Surrogate-model predictions

Within ML-predicted HSE06, the 1NN complex of Sn occupying one Hf site with the Ta-on-Hf substitution in HfO2 (space group Pca21) is found to have a defect-pair binding energy for Sn_Hf(-2) + Ta_Hf(-2) → Sn_Hf–Ta_Hf(-4) of -0.18 eV.

A nearest-neighbor pair of Sr at a Ga site and Cd in place of one Ga atom in wurtzite GaN was studied in ML-predicted HSE06, where its association energy for Cd_Ga(0) + Sr_Ga(0) → Cd_Ga–Sr_Ga(0) equals 0.43 eV.

Substitutional O on the C site and Te at a site normally held by C side by side in 4H-SiC was studied in surrogate HSE06 (remark: shallow levels aren't counted), where its transition level above valence band (+4/+2) equals 0.78 eV.